Learned estimates of DFT results for possibly hypothetical materials (not first-principles results).

## film of cubic HfC(100) on hexagonal Sc$_{2}$O$_{2}$S(0001)
ML-r²SCAN+rVV10 results
shortest distance across: 2.17 Å

## I4/mcm Zr2Ni(110) on Cmcm BaPdS2(010)
ML-r²SCAN+rVV10 results
shortest distance across: 2.41 Å

## R-3c Ni3C(01-12) on P63/mmc BN(0001), fit 2
ML-r²SCAN+rVV10 results
shortest distance across: 2.19 Å

## film of post-perovskite CaPtO$_{3}$(010) on rhombohedral CaSnF$_{6}$(01$\bar{1}$2)
ML-r²SCAN+rVV10 results
shortest distance across: 2.17 Å

## P-43m Cu3VSe4(100) on Fm-3m MgO(100)
ML-r²SCAN+rVV10 results
shortest distance across: 1.95 Å

## film of hexagonal NbSi$_{2}$(10$\bar{1}$1) on orthorhombic YSi(010)
ML-r²SCAN+rVV10 results
shortest distance across: 2.57 Å

## P-43m Cu3TaS4(110) on Amm2 BaTiO3(100), fit 2
ML-r²SCAN+rVV10 results
shortest distance across: 1.89 Å

## film of stannite-type Cu$_{2}$CdSnTe$_{4}$(101) on cubic BaSnO$_{3}$(110), coincidence cell 2
ML-r²SCAN+rVV10 results
shortest distance across: 2.01 Å

## film of rhombohedral Ge$_{4}$As$_{2}$Te$_{7}$(0001) on hexagonal SrP(10$\bar{1}$0)
ML-r²SCAN+rVV10 results
shortest distance across: 2.85 Å

## film of orthorhombic Pd$_{2}$B(110) on rhombohedral Sb$_{2}$TeSe$_{2}$(0001)
ML-r²SCAN+rVV10 results
shortest distance across: 2.72 Å

## film of orthorhombic perovskite SrNbO$_{3}$(010) on A15 Nb$_{3}$Au(100)
ML-r²SCAN+rVV10 results
shortest distance across: 2.07 Å

## film of orthorhombic InS(100) on rhombohedral ZrCl$_{2}$(0001), coincidence cell 2
ML-r²SCAN+rVV10 results
shortest distance across: 3.42 Å

## film of hexagonal Zn(0001) on orthorhombic Ba$_{2}$ZnAs$_{2}$(010)
ML-r²SCAN+rVV10 results
shortest distance across: 2.57 Å

## film of hexagonal HfB$_{2}$(11$\bar{2}$0) on monoclinic TaON(100)
ML-r²SCAN+rVV10 results
shortest distance across: 1.54 Å

## film of orthorhombic Si$_{2}$N$_{2}$O(010) on α-B$_{6}$O(10$\bar{1}$1)
ML-r²SCAN+rVV10 results
shortest distance across: 1.53 Å

## film of Fe2P-type Pd$_{2}$Si(0001) on hexagonal NbSe$_{2}$(0001)
ML-r²SCAN+rVV10 results
shortest distance across: 2.45 Å